P3121 aluminum arsenate (0001) on a P41212 tellurium dioxide (110) substrate
functional: ML-r2SCAN+rVV10
remark: this method failed a lab check
work of separation: 1.15 J/m^2